# ML estimates for materials that may not exist

formula, symmetry, theory, result
SnAu2SiSe4, "I-42m, #121", ML-r²SCAN, vibrational free energy (1000 K) -510 meV/atom
TiOsGe, Pnma, ML-r²SCAN, width of hyperbolic range 0.000 eV
AgAuCu, P63/mmc, ML-r²SCAN, mean sound speed 1.69 km/s
lithium strontium chloride (LiSrCl3), "Pnma, #62", "ML-r2SCAN, of the electrons alone, at long wavelengths", refractive index 1.69
SiTl, "Pm-3m, #221", ML-r²SCAN, mean sound speed 1.42 km/s
Ag2P2O7, "C2/c, #15", ML-r²SCAN, predicted gap slope with log volume -0.15 eV
strontium zinc antimonide (SrZn5Sb), "P-3, #147", ML-r²SCAN, bulk over shear modulus 2.74
LaYNiCu intermetallic, "R-3m, #166", ML-r²SCAN, interband ε2 (0.75 eV) 46.8